Machine-learning estimates (not simulated directly)

| Formula | Theory | Remark | ΔE_form [eV/atom] |
|---|---|---|---|
| amorphous Ti65Si35 oxynitride with 33% N | ML-r²SCAN | a learned potential made the glass | -2.25 |
| a-Si24.4Mg6.6La2.9Y2.6O63.6 | ML-r²SCAN | a learned potential made the glass | -3.05 |
| amorphous Si78Y16Al6 oxide | ML-r²SCAN | a learned potential made the glass | -3.05 |
| a-AsS4 | ML-r2SCAN+D3 | a learned potential made the glass | 0.02 |
| a-GaSiSe (atomic ratio Ga:Si:Se = 13:14:73) | ML-r2SCAN+D3 | a learned potential made the glass | -0.30 |
| a-Si–Sc–Ti–Ta–O–N (23.2 at.% Si, 9.3 at.% Sc, 3.4 at.% Ti, 1.5 at.% Ta, 46.4 at.% O and 16.3 at.% N) | ML-r²SCAN | a learned potential made the glass | -2.57 |
| a-SiAsSbTe (atomic ratio Si:As:Sb:Te = 11:34:19:36) | ML-r2SCAN+D3 | a learned potential made the glass | 0.06 |
| a-GeAsTe (atomic ratio Ge:As:Te = 4:57:39) | ML-r2SCAN+D3 | a learned potential made the glass | 0.12 |
| amorphous Sb oxynitride with 28% N | ML-r²SCAN | a learned potential made the glass | -1.24 |
| a-Si–Al–La–Ta–O–N (12.6 at.% Si, 12.6 at.% Al, 9.5 at.% La, 3.4 at.% Ta, 52 at.% O and 9.9 at.% N) | ML-r²SCAN | a learned potential made the glass | -2.89 |
| amorphous Ge37Sb12Te51 | ML-r2SCAN+D3 | a learned potential made the glass | 0.05 |
| amorphous As26Se15Si7Sb52 | ML-r2SCAN+D3 | a learned potential made the glass | 0.00 |
| a-Mg22Si10.2Y10.2O57.6 | ML-r²SCAN | a learned potential made the glass | -3.15 |
| amorphous As38Si14Ge7Se41 | ML-r2SCAN+D3 | a learned potential made the glass | -0.12 |
| a-Sc–Te–O–N (20.6 at.% Sc, 19.1 at.% Te, 42.8 at.% O and 17.5 at.% N) | ML-r²SCAN | a learned potential made the glass | -1.93 |
| a-Sc–Si–O–N (29.7 at.% Sc, 10.4 at.% Si, 48.5 at.% O and 11.4 at.% N) | ML-r²SCAN | a learned potential made the glass | -3.03 |
| amorphous Si84La16 oxynitride with 20% N | ML-r²SCAN | a learned potential made the glass | -2.61 |
| a-GeAsSbTeSe (atomic ratio Ge:As:Sb:Te:Se = 19:6:15:16:44) | ML-r2SCAN+D3 | a learned potential made the glass | -0.10 |
| a-GaGeTeSe (atomic ratio Ga:Ge:Te:Se = 15:32:12:41) | ML-r2SCAN+D3 | a learned potential made the glass | -0.23 |
| amorphous Ge31As12Te57 | ML-r2SCAN+D3 | a learned potential made the glass | 0.08 |
| a-GeAsTeSe (atomic ratio Ge:As:Te:Se = 5:24:10:61) | ML-r2SCAN+D3 | a learned potential made the glass | -0.02 |
| a-GeSbSeS (atomic ratio Ge:Sb:Se:S = 23:6:35:36) | ML-r2SCAN+D3 | a learned potential made the glass | -0.19 |
| a-GaAsSeS (atomic ratio Ga:As:Se:S = 12:25:9:54) | ML-r2SCAN+D3 | a learned potential made the glass | -0.21 |
| amorphous As82Mg15Ti3 oxide | ML-r²SCAN | a learned potential made the glass | -2.01 |
| amorphous Si15Ge7Te48Se30 | ML-r2SCAN+D3 | a learned potential made the glass | -0.09 |
| a-Ta15.2La12.9Si4.9O67.1 | ML-r²SCAN | a learned potential made the glass | -3.27 |
| a-AsTeSe (atomic ratio As:Te:Se = 4:53:43) | ML-r2SCAN+D3 | a learned potential made the glass | 0.08 |
| amorphous Si68Al22Sr10 oxide | ML-r²SCAN | a learned potential made the glass | -3.02 |
| a-GaSbTe (atomic ratio Ga:Sb:Te = 2:21:77) | ML-r2SCAN+D3 | a learned potential made the glass | 0.03 |
| amorphous As7Ge5S88 | ML-r2SCAN+D3 | a learned potential made the glass | -0.02 |
| amorphous Ge24As11S31Se34 | ML-r2SCAN+D3 | a learned potential made the glass | -0.17 |
| a-GeSiAsS (atomic ratio Ge:Si:As:S = 7:8:55:30) | ML-r2SCAN+D3 | a learned potential made the glass | -0.09 |